Surrogate-model predictions

Task: estimate the ML-predicted r²SCAN+rVV10 result for MgCu2-type YPt2(111) on α-B6O(0001) (remark: this method failed a lab check: work of separation).
Answer: work per unit area to separate the interface into two free surfaces 4.56 J m⁻²

Task: estimate the ML-predicted r²SCAN+rVV10 result for orthorhombic ScSi(010) on hexagonal BeO(10-10) (remark: this method failed a lab check: work of separation).
Answer: work per unit area to separate the interface into two free surfaces 0.84 J m⁻²